Estimates, from a fitted model

compound | ML-estimated κ_L [W/(m K)]
MgTl2SiTe4 = 0.377
TiSiTe3 = 2.16
BiSb = 2.50
Ca2SiPt0.12Ir1.88 (C2/c) = 3.33
Cr7Co3 = 17.7
Sr0.94Fe3.4Sb12.07Ru0.6 = 1.55
MgFeP (#189) = 6.5
KSrAl4 = 2.59
Y3Cu3Al = 2.59
Sr2BeSb2 = 1.67
Cu0.01Bi2Te2.3Se0.7 = 0.85
DyZnSnSbAs2 = 2.15
RbInTe2 = 0.81
MgNbIr = 7.5
YbCa2Bi2 = 1.85
YbZn2Si2 = 4.56
CoGe2As3 (Cc) = 7.5
Nb0.731Fe0.129CoSb = 3.24
YCu0.94Ag0.06S2 = 1.44
Ho0.89Fe3.8Ni0.2Ge12.02 = 2.12
Rb2IrS2 = 2.37
CuCoSb = 3.15
Sm2Mn3Cu9As7 (#174) = 1.66
GeTe2.85Se0.15As = 0.55